ML estimates for known or invented materials (not first-principles results)

1. Bi₂VTi₄ (I4/mcm, tetragonal), neutral bismuth vacancy defect, under bismuth-rich conditions: ML-DFT-r2SCAN formation energy 3.0 eV
2. Ag₂In₆As₃PSe₄ (P4̄m2, tetragonal), neutral arsenic vacancy defect, under arsenic-rich conditions: ML-r²SCAN+rVV10 formation energy 2.7 eV
3. La₂O₃Ga₅ (Ibam, orthorhombic), neutral gallium vacancy defect, under gallium-rich conditions: ML-DFT-r2SCAN formation energy 0.3 eV
4. SnMnNi₂ (Fm3̄m, cubic), neutral tin vacancy defect, under tin-rich conditions: ML-DFT-r2SCAN formation energy 2.0 eV
5. Sc4AlSb5 (R3m), neutral Al vacancy, Al-rich: ML-r²SCAN+rVV10 formation energy 1.7 eV
6. lutetium hafnate (Fd3̄m, cubic), neutral hafnium vacancy defect, under hafnium-rich conditions: ML-DFT-r2SCAN formation energy 14.7 eV
7. lutetium stannate (Fd3̄m, cubic), neutral oxygen vacancy defect, under oxygen-rich conditions: ML-r²SCAN+U formation energy 4.3 eV
8. NiZr₂O₄ (Cmce, orthorhombic), neutral zirconium vacancy defect, under zirconium-rich conditions: ML-r²SCAN+U formation energy 3.0 eV
9. Zr₄LiN₅ (Pmmm, orthorhombic), neutral nitrogen vacancy defect, under nitrogen-rich conditions: ML-DFT-r2SCAN formation energy 3.5 eV
10. Ta₄Ba₅O₁₅ (P3̄c1, trigonal), neutral barium vacancy defect, under barium-rich conditions: ML-DFT-r2SCAN formation energy 9.5 eV
11. Pa₂Rb₃Cs₃F₁₆ (P1, triclinic), neutral protactinium vacancy defect, under protactinium-rich conditions: ML-DFT-r2SCAN formation energy 16.5 eV
12. WSmS₂ (P2₁/c, monoclinic), neutral tungsten vacancy defect, under tungsten-rich conditions: ML-DFT-r2SCAN formation energy 0.5 eV
13. BaB₄PbO₈ (P3m1, trigonal), neutral oxygen vacancy defect, under oxygen-rich conditions: ML-DFT-r2SCAN formation energy 5.7 eV
14. GaRu₆Mn₅ (P2/m, monoclinic), neutral gallium vacancy defect, under gallium-rich conditions: ML-DFT-r2SCAN formation energy 3.2 eV
15. Sn₃NiCu₂O₈ (P4₃32, cubic), neutral oxygen vacancy defect, under oxygen-rich conditions: ML-DFT-r2SCAN formation energy 3.5 eV
16. LaAsS (Pmm2, orthorhombic), neutral arsenic vacancy defect, under arsenic-rich conditions: ML-r²SCAN+rVV10 formation energy 1.1 eV
17. Na₄OBr₂ (I4/mmm, tetragonal), neutral oxygen vacancy defect, under oxygen-rich conditions: ML-DFT-r2SCAN formation energy 5.0 eV
18. PtCaSi (P2₁3, cubic), neutral calcium vacancy defect, under calcium-rich conditions: ML-DFT-r2SCAN formation energy 3.4 eV
19. Bi2Sn2S5 (P-3m1), neutral S vacancy, S-rich: ML-HSE06+D3 formation energy 1.6 eV
20. PtRhCoHf (Pmmm, orthorhombic), neutral platinum vacancy defect, under platinum-rich conditions: ML-DFT-r2SCAN formation energy 3.2 eV
21. SnTeSe₃ (P6₃mc, hexagonal), neutral selenium vacancy defect, under selenium-rich conditions: ML-r²SCAN+rVV10 formation energy 1.0 eV
22. Hf₂NaN₃ (Immm, orthorhombic), neutral nitrogen vacancy defect, under nitrogen-rich conditions: ML-DFT-r2SCAN formation energy 3.8 eV
23. Hf₃ZrMnN₅ (Cm, monoclinic), neutral manganese vacancy defect, under manganese-rich conditions: ML-DFT-r2SCAN formation energy 0.2 eV
24. RuNi₄Cu₄Mg₅ (Cm, monoclinic), neutral nickel vacancy defect, under nickel-rich conditions: ML-DFT-r2SCAN formation energy 0.8 eV
25. BiFe₁₆P₇S₂₄ (P4/nmm, tetragonal), neutral phosphorus vacancy defect, under phosphorus-rich conditions: ML-r²SCAN+rVV10 formation energy 1.2 eV
26. KLa2RuO6 (P21/c), neutral O vacancy, O-rich: ML-DFT-r2SCAN formation energy 3.8 eV
27. ZnGd₂BaS₅ (I4/mcm, tetragonal), neutral barium vacancy defect, under barium-rich conditions: ML-DFT-r2SCAN formation energy 7.3 eV
28. double perovskite lanthanum magnesium titanate, neutral oxygen vacancy defect, under oxygen-rich conditions: ML-DFT-r2SCAN formation energy 6.6 eV
29. SeCrO₆ (Amm2, orthorhombic), neutral oxygen vacancy defect, under oxygen-rich conditions: ML-DFT-r2SCAN formation energy 0.6 eV
30. GaFe₃As₂ (R3̄m, rhombohedral), neutral iron vacancy defect, under iron-rich conditions: ML-r²SCAN+rVV10 formation energy 0.5 eV
31. NbZr₃P₄ (Pm3̄m, cubic), neutral zirconium vacancy defect, under zirconium-rich conditions: ML-DFT-r2SCAN formation energy 2.3 eV
32. nickel orthotitanate (Fd3̄m, cubic), neutral oxygen vacancy defect, under oxygen-rich conditions: ML-DFT-r2SCAN formation energy 5.4 eV